Predictions of a model fitted to DFT for possibly hypothetical materials.

We ran ML-r2SCAN with HSE06's shift on amorphous Nb$_{0.45}$Sc$_{0.37}$Hf$_{0.18}$O$_{1.83}$N$_{0.14}$ (remark: a learned potential made the glass; this method failed a lab check) and found that its predicted Tauc gap energy E$_T$ is 3.9 eV.
When amorphous (TiO$_2$)$_{0.824}$(Bi$_2$O$_3$)$_{0.1}$(La$_2$O$_3$)$_{0.076}$ is calculated with ML-r2SCAN with HSE06's shift (remark: a learned potential made the glass; this method failed a lab check), the predicted Tauc gap energy E$_T$ is 3.9 eV.
When amorphous Ge$_{43}$As$_{17}$Te$_{40}$ (at.%) is calculated with ML-r2SCAN with HSE06's shift (remark: a learned potential made the glass; this method failed a lab check), the predicted Tauc gap energy E$_T$ is 0.4 eV.
When amorphous Sn$_3$Sb$_{23}$Se$_{74}$ (at.%) is calculated with ML-r2SCAN with HSE06's shift (remark: a learned potential made the glass; this method failed a lab check), the predicted Tauc gap energy E$_T$ is 1.2 eV.
We ran ML-r2SCAN with HSE06's shift on amorphous Ti66N34 oxide (remark: a learned potential made the glass; this method failed a lab check) and found that its predicted Tauc gap energy E$_T$ is 3.8 eV.
We ran ML-r2SCAN with HSE06's shift on amorphous (MgO)$_{0.79}$(ZrO$_2$)$_{0.21}$ (remark: a learned potential made the glass; this method failed a lab check) and found that its predicted Tauc gap energy E$_T$ is 5.0 eV.
When amorphous Si$_{0.84}$Ca$_{0.16}$O$_{1.12}$N$_{0.48}$ is calculated with ML-r2SCAN with HSE06's shift (remark: a learned potential made the glass; this method failed a lab check), the predicted Tauc gap energy E$_T$ is 5.5 eV.
When amorphous (In$_2$O$_3$)$_{0.444}$(Ta$_2$O$_5$)$_{0.241}$(Al$_2$O$_3$)$_{0.167}$(ZrO$_2$)$_{0.148}$ is calculated with ML-r2SCAN with HSE06's shift (remark: a learned potential made the glass; this method failed a lab check), the predicted Tauc gap energy E$_T$ is 4.0 eV.